Surrogate-model predictions

{"compound": "P4/mmm CoPt(001) on Pbcn W2C(010)", "method": "estimated r2SCAN+rVV10", "W_sep [J/m2]": 5.11}